Q: What does ML-DD-RSH-CAM give for the point defect v_H in RbH (rubidium hydride) (Fm-3m) (remark: further charges may be stable)?
A: The acceptor ionization energy (-1/0) is 5.36 eV.

Task: estimate the ML-r2SCAN+rVV10 with HSE06 band edges result for the point defect Sb_Te in BaTe2 (barium ditelluride) (I4/mcm) (remark: further charges may be stable).
Answer: acceptor ionization energy (-1/0) 0.21 eV

Task: estimate the ML-r2SCAN with HSE06 band edges result for the point defect K_Ba in PdCa17Ba9O27 (P3m1) (remark: further charges may be stable).
Answer: acceptor ionization energy (-1/0) 0.86 eV

Q: What does ML-DD-RSH-CAM give for the point defect C_S in nowackiite (Zn3Cu6As4S12) (remark: further charges may be stable)?
A: The acceptor ionization energy (-1/0) is 0.67 eV.

Task: estimate the ML-DFT-HSE06 result for the point defect Sc_Si in ZnSiN2 (zinc silicon nitride) (Pna2_1) (remark: further charges may be stable).
Answer: acceptor ionization energy (-1/0) 0.74 eV

Q: What does ML-DFT-HSE06 give for the point defect Ni_Mg in Cd2MgTe3 (Cc) (remark: further charges may be stable)?
A: The acceptor ionization energy (-1/0) is 1.39 eV.

Q: What does ML-r2SCAN with HSE06 band edges give for Sr on Y's site in Sr2Y2O5 (Ima2) (remark: further charges may be stable)?
A: The acceptor ionization energy (-1/0) is 0.95 eV.

Task: estimate the ML-r2SCAN with HSE06 band edges result for the point defect As_Se in Ra2B4Se13 (P2_1/c) (remark: further charges may be stable).
Answer: acceptor ionization energy (-1/0) 0.79 eV